Estimates, from a fitted model

Columns: ML-estimated Debye characteristic temperature [K]; ML-estimated enthalpy of formation [eV per atom]; ML-estimated Young modulus [GPa]
Tb2Pd2Te, 190 -1.12 75
Nb0.72B2Mo0.28, 830 -0.65 533
K2PtBi2, 130 -0.45 28
La2Co7, 240 -0.09 90
Sc2VTe4, 220 -1.16 71
Ba0.977Ca0.0027Sr0.0243As1.013Si1.985O7, 440 -2.78 110
CrB4W, 690 -0.35 460
MoSe3, 210 -0.49 53